Q: What does ML-HSE06 + spin-orbit coupling give for the GaAs–Hg<sub>0.125</sub>Cd<sub>0.375</sub>Mg<sub>0.5</sub>S heterointerface, pseudomorphic on InP(001) (remark: this method failed a lab check)?
A: The conduction band offset (second layer relative to the first layer) is 0.1 eV.

Q: What does ML-HSE06 + spin-orbit coupling give for the Ge<sub>0.9375</sub>Si<sub>0.0625</sub>–AlAs heterointerface, pseudomorphic on Si(110) (remark: this method failed a lab check)?
A: The conduction band offset (second layer relative to the first layer) is -0.2 eV.

Q: What does ML-HSE06 + spin-orbit coupling give for the InP<sub>0.0625</sub>As<sub>0.9375</sub>–GaSb<sub>0.4375</sub>As<sub>0.5625</sub> heterointerface, pseudomorphic on In<sub>0.25</sub>Ga<sub>0.75</sub>As(001) (remark: this method failed a lab check)?
A: The conduction band offset (second layer relative to the first layer) is 0.6 eV.

Task: estimate the ML-HSE06 + spin-orbit coupling result for the InSb<sub>0.125</sub>As<sub>0.875</sub>–InSb heterointerface, pseudomorphic on CdTe(001) (remark: this method failed a lab check).
Answer: conduction band offset (second layer relative to the first layer) 0.7 eV

Q: What does ML-HSE06 + spin-orbit coupling give for the Al<sub>0.125</sub>Ga<sub>0.875</sub>As<sub>0.1875</sub>Sb<sub>0.8125</sub>–Ga<sub>0.625</sub>In<sub>0.375</sub>As heterointerface, pseudomorphic on InP(001) (remark: this method failed a lab check)?
A: The conduction band offset (second layer relative to the first layer) is -0.8 eV.

Q: What does ML-HSE06 + spin-orbit coupling give for the In<sub>0.3125</sub>Ga<sub>0.6875</sub>As<sub>0.1875</sub>Sb<sub>0.8125</sub>–In<sub>0.25</sub>Al<sub>0.75</sub>As<sub>0.875</sub>P<sub>0.125</sub> heterointerface, pseudomorphic on InP(001) (remark: this method failed a lab check)?
A: The conduction band offset (second layer relative to the first layer) is 0.2 eV.

Task: estimate the ML-HSE06 + spin-orbit coupling result for the ZnSe<sub>0.4375</sub>S<sub>0.5625</sub>–Al<sub>0.8125</sub>In<sub>0.1875</sub>As heterointerface, pseudomorphic on AlAs<sub>0.625</sub>P<sub>0.375</sub>(001) (remark: this method failed a lab check).
Answer: conduction band offset (second layer relative to the first layer) 0.0 eV

Task: estimate the ML-HSE06 + spin-orbit coupling result for the InP<sub>0.6875</sub>As<sub>0.3125</sub>–Al<sub>0.3125</sub>Ga<sub>0.6875</sub>As<sub>0.75</sub>Sb<sub>0.25</sub> heterointerface, pseudomorphic on GaAs(001) (remark: this method failed a lab check).
Answer: conduction band offset (second layer relative to the first layer) 0.6 eV

Q: What does ML-HSE06 + spin-orbit coupling give for In0.25Al0.75Sb/InAs on GaSb(001) (remark: this method failed a lab check)?
A: The conduction band offset (second layer relative to the first layer) is -1.4 eV.

Q: What does ML-HSE06 + spin-orbit coupling give for the InP<sub>0.4375</sub>As<sub>0.5625</sub>–Mg<sub>0.5625</sub>Cd<sub>0.4375</sub>Se heterointerface, pseudomorphic on InP(001) (remark: this method failed a lab check)?
A: The conduction band offset (second layer relative to the first layer) is 0.5 eV.

Task: estimate the ML-HSE06 + spin-orbit coupling result for the InP–In<sub>0.125</sub>Ga<sub>0.875</sub>As<sub>0.8125</sub>P<sub>0.1875</sub> heterointerface, pseudomorphic on GaAs<sub>0.625</sub>P<sub>0.375</sub>(110) (remark: this method failed a lab check).
Answer: conduction band offset (second layer relative to the first layer) 0.3 eV

Task: estimate the ML-HSE06 + spin-orbit coupling result for the AlAs–Ga<sub>0.6875</sub>Al<sub>0.3125</sub>As heterointerface, pseudomorphic on GaAs(001) (remark: this method failed a lab check).
Answer: conduction band offset (second layer relative to the first layer) 0.2 eV

Task: estimate the ML-HSE06 + spin-orbit coupling result for the Ge<sub>0.3125</sub>Sn<sub>0.6875</sub>–Ga<sub>0.5625</sub>Al<sub>0.4375</sub>As heterointerface, pseudomorphic on GaAs(001) (remark: this method failed a lab check).
Answer: conduction band offset (second layer relative to the first layer) 0.5 eV

Q: What does ML-HSE06 + spin-orbit coupling give for the Hg<sub>0.5</sub>Zn<sub>0.5</sub>S<sub>0.0625</sub>Se<sub>0.9375</sub>–AlSb<sub>0.5625</sub>As<sub>0.4375</sub> heterointerface, pseudomorphic on InP(001) (remark: this method failed a lab check)?
A: The conduction band offset (second layer relative to the first layer) is 1.2 eV.

Task: estimate the ML-HSE06 + spin-orbit coupling result for the In<sub>0.4375</sub>Al<sub>0.125</sub>Ga<sub>0.4375</sub>P–Ga<sub>0.625</sub>Al<sub>0.375</sub>As heterointerface, pseudomorphic on GaAs(001) (remark: this method failed a lab check).
Answer: conduction band offset (second layer relative to the first layer) 0.0 eV

Q: What does ML-HSE06 + spin-orbit coupling give for In0.5Ga0.5As/Hg0.625Cd0.375S on InP(001) (remark: this method failed a lab check)?
A: The conduction band offset (second layer relative to the first layer) is -0.5 eV.